Fddd TiSi2(001)/Pm-3m ScAl3(100) stack
functional: ML-r²SCAN+rVV10
remark: this method failed a lab check
work of separation: 2.9 J m⁻²

P63/mcm Hf5Ge3(10-10)/Pm-3m CsCl(110) stack
functional: ML-r²SCAN+rVV10
remark: this method failed a lab check
work of separation: 0.7 J m⁻²

R-3m KLaO2(0001) on Pmc21 AlInN2(010) [wurtzite (10-10)], fit 2
functional: ML-r²SCAN+rVV10
remark: this method failed a lab check
work of separation: 0.4 J m⁻²

Pm-3m Ca3BiN(100)/P-3m1 Ge2Sb2Te5(0001) stack
functional: ML-r²SCAN+rVV10
remark: this method failed a lab check
work of separation: 0.7 J m⁻²

Pmc21 AlGaN2(010) [wurtzite (10-10)]/P63/mmc Mo(0001) stack
functional: ML-r²SCAN+rVV10
remark: this method failed a lab check
work of separation: 3.2 J m⁻²

R-3m Sr2NBr(10-14)/Fm-3m K2S(110) stack, lattice match 2
functional: ML-r²SCAN+rVV10
remark: this method failed a lab check
work of separation: 0.4 J m⁻²

P42/n Nb3Si(100)/Fd-3m PrPt2(111) stack
functional: ML-r²SCAN+rVV10
remark: this method failed a lab check
work of separation: 3.6 J m⁻²

Pm-3m Ni3Ge(111) on Im-3m W(110)
functional: ML-r²SCAN+rVV10
remark: this method failed a lab check
work of separation: 5.1 J m⁻²

Pm-3m FeCo(110)/P4/nmm LaOF(100) stack, lattice match 4
functional: ML-r²SCAN+rVV10
remark: this method failed a lab check
work of separation: 1.1 J m⁻²

Fm-3m VN(100)/P63/mmc InGaO3(0001) stack
functional: ML-r²SCAN+rVV10
remark: this method failed a lab check
work of separation: 1.4 J m⁻²

Fm-3m TiN(100)/P21 Te2O5(10-1) stack, lattice match 2
functional: ML-r²SCAN+rVV10
remark: this method failed a lab check
work of separation: 2.2 J m⁻²

P-3m1 BaMg2Sb2(10-11) on I-42m Cu2HgSiTe4(110), fit 2
functional: ML-r²SCAN+rVV10
remark: this method failed a lab check
work of separation: 0.6 J m⁻²

P-421c Pd4S(110)/I4/mmm In(101) stack
functional: ML-r²SCAN+rVV10
remark: this method failed a lab check
work of separation: 3.1 J m⁻²

I-42d AgGaS2(101)/P63/mmc SrIn2P2(0001) stack
functional: ML-r²SCAN+rVV10
remark: this method failed a lab check
work of separation: 1.3 J m⁻²

Pm-3m MgPd(111)/P-3m1 Ge2Sb2Te5(0001) stack
functional: ML-r²SCAN+rVV10
remark: this method failed a lab check
work of separation: 1.3 J m⁻²

Pm-3m LaCd(100)/Cmcm TaB(111) stack, lattice match 3
functional: ML-r²SCAN+rVV10
remark: this method failed a lab check
work of separation: 2.9 J m⁻²

Ima2 Sr2In2O5(100)/P63mc ZnO(0001)A stack
functional: ML-r²SCAN+rVV10
remark: this method failed a lab check
work of separation: 2.8 J m⁻²

I4/mcm Ta2Si(112) on Pm-3m LaPd3(110)
functional: ML-r²SCAN+rVV10
remark: this method failed a lab check
work of separation: 4.0 J m⁻²

P213 CoSi(111)/Fm-3m Fe3Si(111) stack
functional: ML-r²SCAN+rVV10
remark: this method failed a lab check
work of separation: 5.0 J m⁻²

R3m NiS(10-11)/Pnma SrRuO3(101) stack
functional: ML-r²SCAN+rVV10
remark: this method failed a lab check
work of separation: 1.7 J m⁻²

P-6m2 WN(0001)/Fm-3m Pt(111) stack
functional: ML-r²SCAN+rVV10
remark: this method failed a lab check
work of separation: 6.3 J m⁻²

Pm-3m ThTe(110)/P42/mmc PtS(101) stack
functional: ML-r²SCAN+rVV10
remark: this method failed a lab check
work of separation: 2.4 J m⁻²

Fm-3m Pt(100)/R-3m RbHoO2(10-14) stack
functional: ML-r²SCAN+rVV10
remark: this method failed a lab check
work of separation: 1.3 J m⁻²

F-43m LiZnP(110)/I-42m Cu2ZnGeSe4(001) stack
functional: ML-r²SCAN+rVV10
remark: this method failed a lab check
work of separation: 0.7 J m⁻²